ML-HSE06 gives orthorhombic FrCsSc2F8 [Pmmn] a normal-incidence reflectivity from ε∞ of 0.038. ML-r²SCAN and r²SCAN+rVV10 predicts that triclinic SrSiS3 [P-1] has a normal-incidence reflectivity from ε∞ of 0.13. ML-r2SCAN predicts that Sc6SeO12 [R-3] has a normal-incidence reflectivity from ε∞ of 0.13. ML-HSE06 predicts that monoclinic Bi6TiO8(PO4)2 [C2] has a normal-incidence reflectivity from ε∞ of 0.13. ML-r²SCAN+U and PBEsol+U predicts that orthorhombic Ag4Mo5O17 [Imm2] has a normal-incidence reflectivity from ε∞ of 0.17. ML-HSE06 predicts that orthorhombic LaScO3 [Pnma] has a normal-incidence reflectivity from ε∞ of 0.12. ML-HSE06 predicts that triclinic NaAl(PO4)(OH) [P-1] has a normal-incidence reflectivity from ε∞ of 0.053. ML-HSE06 gives orthorhombic Bi5Y3O12 [I2_12_12_1] a normal-incidence reflectivity from ε∞ of 0.14. ML-HSE06 gives FeCoSeO6 [P-31c] a normal-incidence reflectivity from ε∞ of 0.16. ML-HSE06 gives (H3O)Ag(HSO4)2 [P21/c] a normal-incidence reflectivity from ε∞ of 0.048. ML-HSE06 predicts that tetragonal Ag4ZrSe4 [I-42m] has a normal-incidence reflectivity from ε∞ of 0.19. ML-HSE06 gives triclinic SrBi6Ta4O20 [P-1] a normal-incidence reflectivity from ε∞ of 0.15. ML-r²SCAN+U and HSE06 gives MnAl2WO8 [Cmmm] a normal-incidence reflectivity from ε∞ of 0.15. ML-HSE06 gives orthorhombic Sr2PdBO4F [Fmmm] a normal-incidence reflectivity from ε∞ of 0.09. ML-r2SCAN predicts that cubic SrAl2O4 [Fd-3m] has a normal-incidence reflectivity from ε∞ of 0.08. ML-HSE06 gives tetragonal NaPdPSe4 [I4/mcm] a normal-incidence reflectivity from ε∞ of 0.17. ML-r²SCAN and HSE06 gives Y3BeCrS7 [P63] a normal-incidence reflectivity from ε∞ of 0.19. ML-HSE06 predicts that hexagonal BaSr(SO3)F2 [P6_3] has a normal-incidence reflectivity from ε∞ of 0.057. ML-HSE06 predicts that rhombohedral CaInAsS [R3m] has a normal-incidence reflectivity from ε∞ of 0.22. ML-PBEsol+U gives rhombohedral RaRuO3 [R-3m] a normal-incidence reflectivity from ε∞ of 0.29. ML-r2SCAN gives monoclinic Pb2CO3 [C2/c] a normal-incidence reflectivity from ε∞ of 0.15. ML-r2SCAN predicts that tetragonal Sr3Ca3Mg4Be2N8 [I4mm] has a normal-incidence reflectivity from ε∞ of 0.15. ML-HSE06 gives KPF6 [R-3m] a normal-incidence reflectivity from ε∞ of 0.024. ML-HSE06 gives hexagonal HoNb7O19 [P-6c2] a normal-incidence reflectivity from ε∞ of 0.15.